tetragonal CoIn2S4 (#82), V_Co[0] defect, Co-rich | ML-r2SCAN | formation enthalpy: 2.95 eV
tetragonal ZrNiInC (#129), V_C[0] defect, C-rich | ML-r2SCAN | formation enthalpy: 1.44 eV
Ca2RuH6 (Fm-3m), neutral Ca vacancy, Ca-rich | ML-r2SCAN+rVV10 | formation enthalpy: 5.96 eV
TaNiP2Ru (P-3m1), neutral P vacancy, P-rich | ML-r2SCAN | formation enthalpy: 2.27 eV
monoclinic Al38CN39 (#8), V_N[0] defect, N-rich | ML-r2SCAN | formation enthalpy: 2.46 eV
monoclinic HfMg2Zr3Cd2P8 (#5), V_Cd[0] defect, Cd-rich | ML-r2SCAN | formation enthalpy: 1.94 eV
monoclinic B16PoSe15 (#8), V_B[0] defect, B-rich | ML-r2SCAN+rVV10 | formation enthalpy: 0.86 eV
tetragonal TaMn4CuSnIr (#76), V_Ta[0] defect, Ta-rich | ML-r2SCAN | formation enthalpy: 1.61 eV